These notes report only estimates from a machine-learned model of what the named methods would give, not calculations or measurements. Some random noise has been added.

The short answer is that the ML-predicted r2SCAN+rVV10 relaxed work of adhesion for the Au(001)/NaCl(001) junction incorporating O at 2.6 atoms per nm² (remark: this method failed a lab check: a work of adhesion's change between two substrates) is 0.57 J/m².
Entry for an interface holding 9.8e14 C atoms per square centimetre between Re(0001) and baddeleyite-structured ZrO₂(-111) (remark: this method failed a lab check: a work of adhesion's change between two substrates): ML-predicted r2SCAN+rVV10 relaxed interfacial work of separation = 1.3 J/m².
Result for Au(001) on OsO₂(110) with P at 0.56 monolayer coverage between them (remark: this method has passed no lab check, and failed one on pairs that react), ML-predicted r2SCAN+rVV10 level, film-substrate work of separation (including relaxation, with the impurity remaining on the surface where it is more stable): 1.5 J/m².
This section concerns the Ca(001)-on-WC-terminated W₂C(110) interface carrying 11.7 atoms of N per square nanometre (remark: not checked against measurements), whose impurity-modified work of separation in ML-predicted r²SCAN is 2.3 J/m².
